# Output of a DFT surrogate for materials that may not exist (not simulated directly)

formula & symmetry & method & result \\
\hline
Y$_{3}$Rh$_{9}$Si$_{2}$Bi$_{3}$ & P$\bar{6}$2m & ML-DFT-r2SCAN & imaginary part of the interband dielectric function at 1.25 eV 27 \\
ZnIn$_{2}$GaSn & P4/nmm & ML-DFT-r2SCAN & reflectance at a wavelength of 650 nm 88 % \\
TeSb$_{3}$ & P4/nmm & ML-r²SCAN+rVV10 & cohesive energy per atom 2.7 eV per atom \\
Ba$_{4}$RaMn$_{2}$CrO$_{12}$ & R3m & ML-r²SCAN+U & maximum phonon frequency 804 cm⁻¹ \\
Ba$_{3}$MgAgAu$_{9}$Se & Cmmm & ML-DFT-r2SCAN & D(E$_{F}$) with spin-orbit interaction 0.28 per eV per atom \\
Fe$_{5}$Ir$_{4}$Ga & C2/m & ML-DFT-r2SCAN & Poisson's ratio σ 0.32 \\
La$_{2}$Ir$_{2}$AgSn$_{3}$ & Pm & ML-DFT-r2SCAN & Debye temperature θ$_{D}$ 213 K \\
BaGeV2O8 & P-3 & ML-r²SCAN+SOC & spin-splitting coefficient α for conduction electrons 0.000 eV Å \\
Ba$_{4}$CaTc$_{2}$MoO$_{12}$ & R3m & ML-r²SCAN+U and HSE06 & hydrostatic d coefficient magnitude 1.9 pC/N \\
TiTa$_{2}$In$_{6}$ & P6/mmm & ML-DFT-r2SCAN & magnetic moment per atom 0.00 μB per atom \\
gallogermanate iodide sodalite (Na$_{4}$Ga$_{3}$Ge$_{3}$O$_{12}$I) & - & ML-DFT-r2SCAN & F$_{vib}$ including zero-point energy at 100 K 63 meV atom⁻¹ \\
Mg$_{2}$Ni$_{2}$AgGa$_{5}$ & P4/mbm & ML-DFT-r2SCAN & smallest eigenvalue of the unscreened plasma frequency tensor 4.4 eV \\